Within ML-r2SCAN+rVV10 with HSE06 band edges, Ga2AsP (100) (P-4m2) [zincblende (110)] on Cu2WS4 (001) (I-42m), lattice match 2 is found to have a valence offset (film less substrate) of 1.37 eV.